Surrogate-model predictions

| Compound | Method | Remark | Work of separation [J/m²] |
|---|---|---|---|
| iron monoboride (110) [Pnma]/Ti$_8$C$_5$(01-12) [R-3m] | ML-r²SCAN+rVV10 | - | 3.48 |
| Zr$_2$Ni(110) [I4/mcm]/dititanium nitride (210) [P4$_2$/mnm] | ML-r²SCAN+rVV10 | - | 3.61 |
| titanium carbide (100) [Fm-3m]/titanium aluminum carbide 312 (0001) [P6$_3$/mmc] | ML-r²SCAN+rVV10 | - | 4.07 |
| Zr$_5$Ge$_3$(10-10) [P6$_3$/mcm]/bismuth oxybromide (001) [P4/nmm] | ML-r²SCAN+rVV10 | this method failed a lab check: work of separation | 1.2 |